# Output of a DFT surrogate for known or invented materials (not first-principles results)

Cmcm CaAg(010) on P63/mmc MoSe2(0001)
functional: ML-r2SCAN+rVV10 with HSE06 band edges
remark: this method failed a lab check
n-type SBH: 0.40 eV

CaSnS₃ in Pnma, neutral vacancy on the calcium sublattice, Ca-rich limit
functional: ML-r2SCAN
formation enthalpy: 6.59 eV

amorphous Se46Al46Ti8 oxide
functional: ML-HSE06
remark: a learned potential made the glass
estimated electronic band gap taking tail states into account: 4.41 eV

film of Ni(111) on LiYF₄(112)
functional: ML-r2SCAN+rVV10 with HSE06 band edges
n-type SBH: 4.21 eV

Cs₂Zn₆Te₇ in P4₂nm, (1 0 0) slab
functional: ML-r2SCAN+rVV10
VBM depth below vacuum: 4.56 eV

Sc16As15P in I-43m
functional: ML-HSE06
estimated band-gap energy: 0.00 eV

Y₆In₅Sn in Immm, (1 2 3) slab
functional: ML-r2SCAN
E_vac − E_F: 3.72 eV

amorphous Ge₀.₉₁Al₀.₀₉O₁.₉₅₅
functional: ML-r2SCAN+rVV10
remark: a learned potential made the glass
dens.: 3.57 g cm⁻³

CsLa₉Hf₅Se₂₄ in P2/m, (0 0 1) slab
functional: ML-r2SCAN+rVV10
surface energy γ: 0.21 J/m^2

Ca4S3 in R-3m
functional: ML-r2SCAN
E_f: -2.07 eV atom⁻¹

amorphous Hf44Al21Ta18Y17 oxide
functional: ML-r2SCAN+rVV10
remark: a learned potential made the glass
energy of formation: -3.54 eV atom⁻¹

B₂IrPtS₆O₂₄ in P1
functional: ML-r2SCAN
average electron effective mass: 23.6 mₑ